Predictions of a model fitted to DFT (not calculations).

## RhSn/BAs(001) stack
ML-r2SCAN with HSE06 band edges results
remark: this method failed a lab check
Φ<sub>Bn</sub>: 1.45 eV

## Rh/β-Ga<sub>2</sub>O<sub>3</sub>(100) stack
ML-r2SCAN with HSE06 band edges results
remark: this method failed a lab check
Φ<sub>Bn</sub>: 0.70 eV

## TaPt<sub>3</sub>/ZnSe(001) stack
ML-r2SCAN with HSE06 band edges results
remark: this method failed a lab check
Φ<sub>Bn</sub>: 1.35 eV

## PtCoO<sub>2</sub>/3C-SiC(110) stack
ML-r2SCAN with HSE06 band edges results
remark: this method failed a lab check
Φ<sub>Bn</sub>: 0.40 eV

## Au3Cu on ZnS(001)
ML-r2SCAN with HSE06 band edges results
remark: this method failed a lab check
Φ<sub>Bn</sub>: 1.72 eV

## Ti<sub>2</sub>Cu<sub>3</sub>/Si(001) stack, with Mo segregation
ML-r2SCAN with HSE06 band edges results
remark: this method failed a lab check
Φ<sub>Bn</sub>: 0.37 eV

## Zr<sub>3</sub>In/Ga<sub>2</sub>AsP(001) stack
ML-r2SCAN with HSE06 band edges results
remark: this method failed a lab check
Φ<sub>Bn</sub>: 0.83 eV

## Fe<sub>3</sub>Si/Ge(110) stack
ML-r2SCAN with HSE06 band edges results
remark: this method failed a lab check
Φ<sub>Bn</sub>: 0.47 eV

## V2Ga5 on GaN(000-1)
ML-r2SCAN with HSE06 band edges results
remark: this method failed a lab check
Φ<sub>Bn</sub>: 0.39 eV

## VIr<sub>3</sub>/ZnO(10-10) stack
ML-r2SCAN with HSE06 band edges results
remark: this method failed a lab check
Φ<sub>Bn</sub>: -0.06 eV

## ErS/ZnO(0001) stack
ML-r2SCAN with HSE06 band edges results
remark: this method failed a lab check; 4f levels left out
Φ<sub>Bn</sub>: -0.29 eV

## Sc/4H-SiC(000-1) stack
ML-r2SCAN with HSE06 band edges results
remark: this method failed a lab check
Φ<sub>Bn</sub>: 1.08 eV